Estimates, from a fitted model

Columns: ML-estimated band gap [eV]; ML-estimated atomic volume [Å³]; ML-estimated Debye temperature [K]; ML-estimated highest zone-center phonon frequency [cm⁻¹]
B3Cd4EuO10 is 3.1 12.00 367 1200
Ba3Sb2(PSe4)4 is 2.0 29.1 168 430
Al0.25B0.75N is 6.1 7.55 1319 1100
Tl2Cu2SnSe4 is 1.0 25.0 171 230
CsZn0.1W1.9O6 is 3.3 15.65 285 1000
KSiSe3 is 2.4 28.8 165 490
RbBa4(BO3)3 is 4.9 16.23 259 1200
Sn0.95Pt0.05O2 is 3.6 11.80 536 800
K2SnGeSe5 is 1.9 30.0 159 310
Zn0.94Cu0.06O is 3.1 11.85 414 580
triclinic Ag2PdS2O8 [P-1] is 2.4 13.96 204 1200
As0.5Sb0.5Br5 is 2.1 34.6 113 320
CaSiAs2 is 1.5 23.4 274 430
hexagonal NaGeP [P6_3mc] is 1.2 21.9 357 360
Cu2Zr0.1Ge0.9S3 is 1.7 18.84 314 410
Mg3Cr3As5 is 0.53 18.29 303 320